Estimated by a model fitted to DFT

surrogate r2SCAN+rVV10 gives tetragonal BaTiO3(100) with a cubic ScPt(110) overlayer (remark: this method failed a lab check: work of separation) a W_sep of 2.05 J/m^2.

surrogate r2SCAN+rVV10 gives rhombohedral KSmS2(0001) with a tetragonal KInTe2(100) overlayer a W_sep of 0.26 J/m^2.

surrogate r2SCAN+rVV10 gives Ga(010) on TaN(10−11) (ε-TaN structure) (remark: this method has passed no lab check, and failed one on pairs that react) a W_sep of 2.19 J/m^2.

surrogate r2SCAN+rVV10 predicts that Cd(0001) on top of W2C(101) (remark: this method has passed no lab check, and failed one on pairs that react) has a W_sep of 2.22 J/m^2.